# Neural-network predictions for known or invented materials (not simulated directly)

[ML-hybrid DFT (HSE06)] CaY₄Te₅ (calcium yttrium telluride) (I4/mmm): predicted energy gap = 0.00 eV